To the reader: each result here is what a machine-learned model estimates the named functional would give, not a calculation or measurement. Some random noise has been added.

Result for the Co_i defect at an interface site in the Yb3Ge5/Ge(100) stack (remark: an idealized interface), ML-DFT-r2SCAN level, interface segregation energy (referenced to the dopant inside the semiconductor, negative if the best interface site attracts it): -1.7 eV.
Modelling a vacancy with three As on neighbouring lattice sites in diamond cubic Si (Fd-3m) after capturing interstitial Ag with ML-DFT-HSE06, one finds that the trapping energy (energy released when the neutral cluster binds one more neutral interstitial) is 3.7 eV.
The E_bind (neutral pair from neutral constituents, > 0 is attractive) that ML-DFT-HSE06 assigns to Sn on In's site next to interstitial F in bixbyite In2O3 (Ia-3) is 2.21 eV.
System: a layer of Ru(0001) on a substrate of Ta2C(01-12) with 9.9e14 atoms/cm² of Zr sandwiched between them (remark: this method has passed no lab check, and failed one on pairs that react); functional: ML-r2SCAN+rVV10; work of separation after relaxation: 4.4 J/m2.
In ML-DFT-HSE06, the binding energy (positive if they attract) (between neutral defects) associated with the Cr–S complex (Crᵢ–Sᵢ) in anatase (titanium(IV) oxide) is 2.7 eV.
In ML-DFT-r2SCAN, the segregation energy (energy change on moving the dopant from inside the semiconductor to its most stable interface site) associated with the As-on-Ge substitution in the interfacial region of Ir2Si (Co2Si type)/Ge(111) (remark: an idealized interface) is about -1.40 eV.
In this work, the relaxed work of separation (impurity left on the energetically preferred surface) for an overlayer of Cr(110) on TaC(110) with C impurities at 9.5e14 cm⁻² at the buried interface (remark: this method has passed no lab check, and failed one on pairs that react) at the ML-r2SCAN+rVV10 level is about 3.7 J/m2.
With exchange and correlation described by ML-DFT-HSE06, the pairing energy (energy cost of separating the pair) for neutral defects for the Zr_Ge-Mg_Ge associate in zinc-blende Si₀.₅Ge₀.₅ (F-43m, cubic, an ordered alloy) is about 1.7 eV.
Q: What is the ML-DFT-HSE06 interstitial binding energy (relative to the existing neutral cluster and a distant neutral interstitial, positive if bound) for a complex of one vacancy and one Sn on adjoining lattice sites in elemental silicon (Si) after capturing a single N interstitial? A: 3.10 eV.
For a pair made of a Sn-for-Ge substitution and a Cr-for-Ge substitution in zinc-blende Si0.5Ge0.5 (ordered alloy structure), we find the ML-DFT-HSE06 complex binding energy for neutral defects (energy released on pairing) to be 0.28 eV.
If ML-DFT-HSE06 is used for a Ba–Pd defect pair (Ba_Ge–Pd_Ge) in diamond-cubic Ge, the resulting pairing energy for neutral defects (positive means attraction) is 1.5 eV.
